ML-r²SCAN predicts that SmCoGe2 in Cmcm has an average interband contribution to Im(ε) in the 800–2500 nm range of 23.7. ML-r2SCAN+rVV10 predicts that Ge3SeS3 in P21/m has an elastic stiffness C33 of 40 GPa. ML-r²SCAN gives BaMgAsF in P4/nmm a strongest IR peak position of 229 cm⁻¹. ML-r2SCAN+SOC gives SrPrMgRuO6 in Pc a magnitude of the conduction-band spin splitting of 0.1 meV. ML-r²SCAN gives In4NiFe4Mn in No. 160 a magnetic energy difference ΔE = E_other − EFM (lowest-energy other order) of -1 meV per magnetic atom. ML-r²SCAN predicts that Ni6FeMn in No. 123 has a smallest intraband plasma frequency of 5.97 eV. ML-r²SCAN gives ZnRhCoTi in No. 216 a solar absorptance αs (opaque) of 43.6 %. ML-r²SCAN gives InPd2Yb in No. 225 a √⟨v_F²⟩ of 3.98 ×10⁵ m/s.